# Properties predicted by machine learning (not first-principles results)

Compound & Symmetry & Theory & Remark & Result \\
\hline
Cu$_{7}$V$_{6}$Ge$_{14}$O$_{18}$ & Cmmm, #65 & ML-r²SCAN+U & - & shear modulus 54 GPa \\
Ca2NiRhPo6 & P21/c & ML-r²SCAN & without LO-TO splitting & highest optical phonon frequency at Γ 195 1/cm \\
amorphous Si75Ca25 oxynitride with 47% N & - & ML-r²SCAN+rVV10 & a learned potential made the glass & ΔE$_{f}$ -2.16 eV/atom \\
Cu(100)/MoS$_{2}$ monolayer junction & - & ML-r²SCAN+rVV10 with HSE06 band edges & this method failed a lab check & E$_{c}$ − E$_{F}$ at the interface 0.57 eV \\